Surrogate-model predictions

Crystal & Theory & Remark & Result \\
\hline
Cmcm ScGe2(010) on I41/amd YSi2(101) & ML-estimated r²SCAN+rVV10 & - & ideal work of separation (W$_{sep}$) 2.04 J/m2 \\
CsCl-type TiRe(110)/cubic AlP(110) interface & ML-estimated r²SCAN+rVV10 & this method failed a lab check: work of separation & ideal work of separation (W$_{sep}$) 3.3 J/m2 \\
cubic RbAu(110)/mullite-type Bi$_{2}$Al$_{4}$O$_{9}$(010) interface & ML-estimated r²SCAN+rVV10 & - & ideal work of separation (W$_{sep}$) 0.74 J/m2 \\
CsCl-type TbMg(100)/tetragonal FePt(001) interface & ML-estimated r²SCAN+rVV10 & - & ideal work of separation (W$_{sep}$) 4.14 J/m2 \\
tetragonal TaAs(103)/cubic ZrRu(100) interface & ML-estimated r²SCAN+rVV10 & - & ideal work of separation (W$_{sep}$) 3.54 J/m2 \\
I4/m Nb5Te4(100) on Fd-3m Ti2C(110) & ML-estimated r²SCAN+rVV10 & - & ideal work of separation (W$_{sep}$) 2.26 J/m2 \\
NaCl-type HgPo(100)/hexagonal Ta$_{2}$AlC(0001) interface & ML-estimated r²SCAN+rVV10 & - & ideal work of separation (W$_{sep}$) 3.06 J/m2 \\
rhombohedral RbLuSe$_{2}$(0001)/cubic Na$_{2}$S(111) interface & ML-estimated r²SCAN+rVV10 & - & ideal work of separation (W$_{sep}$) 0.53 J/m2 \\
cubic Mo$_{3}$Ga(111)/cubic ZrO$_{2}$(111) interface & ML-estimated r²SCAN+rVV10 & this method failed a lab check: work of separation & ideal work of separation (W$_{sep}$) 1.99 J/m2 \\
cubic CoSi$_{2}$(111)/tetragonal AgAlS$_{2}$(110) interface & ML-estimated r²SCAN+rVV10 & this method failed a lab check: work of separation & ideal work of separation (W$_{sep}$) 1.08 J/m2 \\
tetragonal Zr$_{3}$Si(100)/rhombohedral perovskite LaCuO$_{3}$(01$\bar{1}$2) interface & ML-estimated r²SCAN+rVV10 & - & ideal work of separation (W$_{sep}$) 7.97 J/m2 \\
hexagonal BeO(11$\bar{2}$0)/palmierite-type Sr$_{3}$V$_{2}$O$_{8}$(0001) interface & ML-estimated r²SCAN+rVV10 & - & ideal work of separation (W$_{sep}$) 0.64 J/m2 \\
tetragonal HfH$_{2}$(101)/face-centered cubic Pt(100) interface & ML-estimated r²SCAN+rVV10 & - & ideal work of separation (W$_{sep}$) 4.87 J/m2 \\
cubic CoAl(110)/hexagonal Hf$_{5}$Si$_{3}$(10$\bar{1}$0) interface & ML-estimated r²SCAN+rVV10 & - & ideal work of separation (W$_{sep}$) 4.1 J/m2 \\
B1 MgO(100)/cubic InSb(100) interface & ML-estimated r²SCAN+rVV10 & - & ideal work of separation (W$_{sep}$) 0.42 J/m2 \\
Pm-3m TbHg(110) on P-31c Ti6O(10-10) & ML-estimated r²SCAN+rVV10 & - & ideal work of separation (W$_{sep}$) 2.96 J/m2 \\
Fe(110)/PbO(001) stack & ML-estimated r²SCAN+rVV10 & this method failed a lab check: a work of adhesion's change between two substrates & separation work 1.08 J/m2 \\
monoclinic Co$_{2}$Al$_{9}$(101)/orthorhombic CoGe$_{2}$(110) interface & ML-estimated r²SCAN+rVV10 & - & ideal work of separation (W$_{sep}$) 3.49 J/m2 \\
bct In(110)/tetragonal Hf$_{2}$Ge(101) interface & ML-estimated r²SCAN+rVV10 & - & ideal work of separation (W$_{sep}$) 2.14 J/m2 \\
tetragonal GeO$_{2}$(100)/rhombohedral Bi$_{2}$Te$_{3}$(0001) interface & ML-estimated r²SCAN+rVV10 & - & ideal work of separation (W$_{sep}$) 0.21 J/m2 \\
cubic MgAg(100)/orthorhombic Ti$_{3}$B$_{4}$(001) interface & ML-estimated r²SCAN+rVV10 & - & ideal work of separation (W$_{sep}$) 2.23 J/m2 \\
cubic NbN(100)/cubic Ca(110) interface & ML-estimated r²SCAN+rVV10 & - & ideal work of separation (W$_{sep}$) 1.32 J/m2 \\
La(111) on Mg-ended KMgF3(001) (cubic perovskite structure) & ML-estimated r²SCAN+rVV10 & this method failed a lab check: a work of adhesion's change between two substrates & separation work 0.62 J/m2 \\
NaCl-type HoS(100)/cubic PdCu$_{3}$(100) interface & ML-estimated r²SCAN+rVV10 & - & ideal work of separation (W$_{sep}$) 2.04 J/m2 \\